crystal & space group & system & functional & WF [eV] \\
\hline
Pd2SnTh & No. 194 & (10-11) facet & ML-r²SCAN & 3.37 \\